Machine-learning estimates, not calculations

At the ML-estimated r2SCAN+rVV10 level, P63/mmc Zn(0001) on P4/mbm Hf3Si2(100) shows an interface separation energy of 2.91 J m⁻².

According to ML-estimated r2SCAN+rVV10, I-42d AgGaS2(101) on P4/nmm BaHfN2(001) has an interface separation energy of 0.73 J m⁻².

According to ML-estimated r2SCAN+rVV10, the face-centered cubic Pd (111)/α-BaCu$_2$Se$_2$ (001) interface (remark: this method failed a lab check: work of separation) has an interface separation energy of 2.25 J m⁻².

At the ML-estimated r2SCAN+rVV10 level, the orthorhombic PbBr$_2$ (001)/orthorhombic SrCaGe (001) interface shows an interface separation energy of 1.35 J m⁻².